Formula; Functional; Remark; n-type barrier height [eV]
Au3Cu on GaAs(110); ML-r2SCAN with HSE06 band edges; this method failed a lab check; 0.8
ScPd on diamond(110); ML-r2SCAN with HSE06 band edges; this method failed a lab check; 4.4
ZrVSi/3C-SiC (100) metal-semiconductor junction; ML-r2SCAN with HSE06 band edges; this method failed a lab check; 0.4
MoRh3/CdS (10-10) metal-semiconductor junction; ML-r2SCAN with HSE06 band edges; this method failed a lab check; 0.2
Pt3Sn/SiGe (100) metal-semiconductor junction; ML-r2SCAN with HSE06 band edges; this method failed a lab check; 0.8
YNi/AlGaSb2 (001) metal-semiconductor junction; ML-r2SCAN with HSE06 band edges; this method failed a lab check; 0.2
Ti3Pd5/O-terminated diamond (100) metal-semiconductor junction; ML-r2SCAN with HSE06 band edges; this method failed a lab check; 2.8
Ti2AlN/GaN (0001) metal-semiconductor junction; ML-r2SCAN with HSE06 band edges; this method failed a lab check; 0.8
HfZn2 on Si(110), with segregated Li; ML-r2SCAN with HSE06 band edges; this method failed a lab check; 0.3
PdTe/In2AsP (110) metal-semiconductor junction; ML-r2SCAN with HSE06 band edges; this method failed a lab check; 0.1
HfRu on β-Ga2O3(001); ML-r2SCAN with HSE06 band edges; this method failed a lab check; -0.1
YPd3 on diamond(001); ML-r2SCAN with HSE06 band edges; this method failed a lab check; 4.4